Estimated by a model fitted to DFT

Crystal & Theory & Remark & Work of separation [J/m²] \\
\hline
Ho(0001)/InN(0001)A stack & ML-predicted r²SCAN+rVV10 & this method failed a lab check: work of separation & 3.6 \\
ZrGe(001)/Ag(110) stack & ML-predicted r²SCAN+rVV10 & - & 2 \\
ZrTe3(001)/Al(110) stack & ML-predicted r²SCAN+rVV10 & - & 0.9 \\
Ni(111) deposited on SrMoO4(112) (scheelite structure) & ML-predicted r²SCAN+rVV10 & this method failed a lab check: a work of adhesion's change between two substrates & 0.9 \\
CuInSe2(110)/MgAl2O4(110) stack & ML-predicted r²SCAN+rVV10 & - & 0.9 \\
TiGe2(010)/SrCO3(100) stack & ML-predicted r²SCAN+rVV10 & this method failed a lab check: work of separation & 0.9 \\
WSi2(101)/Na(100) stack & ML-predicted r²SCAN+rVV10 & - & 1.5 \\
P42/mnm NiF2(110) on Fm-3m Na2S(110) & ML-predicted r²SCAN+rVV10 & - & 1.1 \\
V3Si(110)/Ti2O(10-10) stack & ML-predicted r²SCAN+rVV10 & - & 4.9 \\
NiSb2(101)/NdHg(111) stack & ML-predicted r²SCAN+rVV10 & - & 2.1 \\
BaPd(010)/TiCoSb(110) stack & ML-predicted r²SCAN+rVV10 & this method failed a lab check: work of separation & 1.3 \\
Bi(0001) deposited on SrO-terminated SrTiO3(001) (cubic perovskite structure) & ML-predicted r²SCAN+rVV10 & this method failed a lab check: a work of adhesion's change between two substrates & 0.4 \\
InS(010)/Cu2S(102) stack & ML-predicted r²SCAN+rVV10 & - & 0.6 \\
V3Ge(100)/Ba2ZnAs2(010) stack & ML-predicted r²SCAN+rVV10 & this method failed a lab check: work of separation & 1.7 \\
La(001) deposited on ZnO(11−20) (wurtzite structure) & ML-predicted r²SCAN+rVV10 & this method failed a lab check: a work of adhesion's change between two substrates & 2.3 \\
I4/mcm Ta5Si3(110) on Pm-3m TbZn(100) & ML-predicted r²SCAN+rVV10 & - & 3.6 \\
TiN(100)/Co2MnGe(100) stack & ML-predicted r²SCAN+rVV10 & - & 3.2 \\
LaSn3(111)/ScAl3(111) stack & ML-predicted r²SCAN+rVV10 & - & 1.7 \\
CaP(10-10)/HfGeTe4(010) stack & ML-predicted r²SCAN+rVV10 & - & 0.8 \\
CoPt(001)/ZrGe(110) stack & ML-predicted r²SCAN+rVV10 & - & 3.9 \\
HfSi(001)/Sn(101) stack & ML-predicted r²SCAN+rVV10 & - & 1.9 \\
P63/mmc Ti(10-11) on F-43m ScNiSb(110) & ML-predicted r²SCAN+rVV10 & this method failed a lab check: work of separation & 2.9 \\
TiSi2(001) [Fddd]/Ag(110) stack & ML-predicted r²SCAN+rVV10 & - & 2.2 \\
ThTe(110)/HfIr3(100) stack & ML-predicted r²SCAN+rVV10 & - & 4.1 \\